Neural-network predictions for real and hypothetical materials (not first-principles results)

[ML-r2SCAN] Ba3SrPdO6 in R-3c: ωLO,max = 534 cm-1